Estimates, from a fitted model

Columns: ML-estimated band gap E_g [eV]; ML-estimated polycrystalline bulk modulus [GPa]
orthorhombic BaEr₂S₃.₄I₀.₆ (Pnma, orthorhombic), 2.93, 59
Ti₀.₉₃Fe₀.₀₇O₂, 3.00, 207
Rb₂SrCr₂Te₈, 0.48, 20.0
CaNd₂Ti₃O₁₀, 3.35, 162
MnCu₂SeO₇, 1.77, 69
KAg₂SbSe₃, 1.70, 21.2
NaLiAs2Se4, 1.53, 23.4
Rb₂MoBr₆, 1.44, 13.7
Na₄La₃SbIr₂O₁₃, 1.16, 97
Ca₂ZnO₂Cl₂, 4.21, 65
AgAl₀.₉₉Ga₀.₀₁Te₂, 2.20, 44.5
Cu2ZnSn0.6Ge0.4S4, 1.69, 76
Ca2Zn0.194Hg0.006B2S5.2, 3.42, 41.0
cubic K₀.₀₅Rb₁.₉₅Co₂S₃O₁₂ (P2₁3, cubic), 3.88, 41.4
AuCd₅Te₈, 0.72, 34.3
ZnAl₀.₄₉Ga₁.₅₁O₄, 4.90, 199